Surrogate-model predictions

| Crystal | Method | Remark | W_sep [J/m^2] |
|---|---|---|---|
| film of InTe (111) on K2SO4 (100) | estimated r²SCAN+rVV10 | this method failed a lab check: work of separation | 0.2 |
| film of Ag (110) on VNi3 (101) | estimated r²SCAN+rVV10 | - | 3.48 |
| film of LaCuO3 (11-20) on BiOF (001) | estimated r²SCAN+rVV10 | this method failed a lab check: work of separation | 0.78 |
| Pm-3m NdHg(100) on Pm-3m KMgH3(110) | estimated r²SCAN+rVV10 | this method failed a lab check: work of separation | 1.21 |